Fe3GeSb2 in Cmmm, (010) surface by ML-PBEsol -> surface energy 0.70 J/m2